Machine-learning estimates, not calculations

According to ML-r2SCAN+rVV10, cubic ScSb(100) on top of cubic Fe4N(100) has an ideal work of separation (W_sep) of 2.64 J m⁻².
At the ML-r2SCAN+rVV10 level, orthorhombic ZrPtGe(101) on top of cubic Fe(110) shows an ideal work of separation (W_sep) of 3.65 J m⁻².
At the ML-r2SCAN+rVV10 level, hexagonal Ti(10-11) on top of cubic TiIr3(111) shows an ideal work of separation (W_sep) of 5.59 J m⁻².
According to ML-r2SCAN+rVV10, C2/m CuAl(10-1) on P63/mmc Ti2GaN(0001) has an ideal work of separation (W_sep) of 3.93 J m⁻².
According to ML-r2SCAN+rVV10, Fm-3m PbSe(110) on R-3m RbTbSe2(10-14) has an ideal work of separation (W_sep) of 0.51 J m⁻².
According to ML-r2SCAN+rVV10, the Ti2N(110) (anti-rutile structure)/Ir(111) interface (remark: this method has passed no lab check, and failed one on pairs that react) has a separation work of 4.46 J m⁻².
At the ML-r2SCAN+rVV10 level, L12 NbRh3(100) on top of orthorhombic Ag3PS4(010) (remark: this method failed a lab check: work of separation) shows an ideal work of separation (W_sep) of 2.44 J m⁻².
At the ML-r2SCAN+rVV10 level, Cmcm BaPd(010) on Fm-3m Pt(110) shows an ideal work of separation (W_sep) of 2.48 J m⁻².
According to ML-r2SCAN+rVV10, trigonal Sb2Te(0001) on top of hexagonal C(0001) has an ideal work of separation (W_sep) of 0.29 J m⁻².
At the ML-r2SCAN+rVV10 level, cubic Nb3Ge(100) on top of trigonal Ti3O(10-11) shows an ideal work of separation (W_sep) of 4.2 J m⁻².
According to ML-r2SCAN+rVV10, tetragonal InPS4(100) on top of double perovskite Ca3WO6(001) has an ideal work of separation (W_sep) of 0.44 J m⁻².
At the ML-r2SCAN+rVV10 level, NaCl-type NdTe(100) on top of cubic CoSi(111) shows an ideal work of separation (W_sep) of 2.34 J m⁻².